These calculated values have been blurred a little, so none is exact

approximate HSE06 gives the H–H complex (H_i–H_i) in rhombohedral LaAlO3 (R-3c) (remark: at or just beyond a band edge in HSE06) a (−2/0) transition level above the valence band of 5.49 eV. approximate HSE06 predicts that the P–H complex (P_Ge–H_i) in zinc-blende SiGe (F-43m) (ordered alloy phase) (remark: at or just beyond a band edge in HSE06) has a (0/+2) transition level above the valence band of 0.05 eV. approximate HSE06 predicts that the F–Nb complex (FO–NbHf) in monoclinic HfO2 (P2_1/c) has a (0/+1) donor level above the valence band of 4.09 eV. approximate HSE06 gives the Li–vacancy complex (LiAl–VN) in 2H-AlN a (+1/+2) double donor level above the valence band of 0.57 eV. approximate HSE06 gives N on O's site next to Ti on Hf's site in HfSiO4 (I41/amd) a (+1/+2) double donor level above the valence band of 1.33 eV. approximate HSE06 gives the Ga–vacancy complex (GaSi–VSi) in 4H-SiC (remark: Ga_Si–v_Si(+1) can rearrange into a lower defect; Ga_Si–v_Si(0) can rearrange into a lower defect; Ga_Si–v_Si can rearrange into a lower defect; at or just beyond a band edge in HSE06) a (0/+1) donor level above the valence band of -0.14 eV. approximate HSE06 predicts that Y on Al's site in α-Al2O3 (R-3c) has a (0/+1) donor level above the valence band of 0.48 eV. approximate HSE06 gives As on N's site next to Zn on Ga's site in wurtzite GaN (P63mc) (remark: As_N–Zn_Ga can rearrange into a lower defect) a (−1/0) acceptor level above the valence band of 1.3 eV. approximate HSE06 gives the C–Sc complex (CO–ScHf) in HfZrO4 (Pc) (ordered alloy phase) (remark: the host may rearrange around C_O–Sc_Hf(+3)) a (+2/+3) triple donor level above the valence band of 2.66 eV. approximate HSE06 predicts that N on O's site next to a vacancy of O in InGaZnO4 (P2/m) (an ordered alloy) has a (−1/+1) transition level above the valence band of 3.75 eV. approximate HSE06 gives the Ge–Hf complex (GeZr–HfZr) in monoclinic ZrO2 a (0/+1) donor level above the valence band of 1.06 eV. approximate HSE06 predicts that the Te–H complex (Te_As–H_i) in zinc-blende GaAs has a (0/+2) transition level above the valence band of 0.21 eV. approximate HSE06 predicts that Mo on In's site next to interstitial F in bixbyite In2O3 (Ia-3) (remark: Mo_In–F_i(+2) is lower with its parts further apart) has a (+1/+2) double donor level above the valence band of 2.04 eV. approximate HSE06 predicts that the Na–Na complex (NaSr–NaSr) in tetragonal SrTiO3 (remark: sensitive to the host's soft mode; the perfect host can distort, which the reference lacks; the host may rearrange around Na_Sr–Na_Sr(0)) has a (−2/0) transition level above the valence band of 0.71 eV. approximate HSE06 gives a N-on-B antisite defect (NB) in h-BN (remark: N_B(+2) may not be converged) a (+1/+2) double donor level above the valence band of 0.85 eV. approximate HSE06 predicts that the C–P complex (CGe–PGe) in diamond-cubic Ge has a (−1/0) acceptor level above the valence band of 0.39 eV.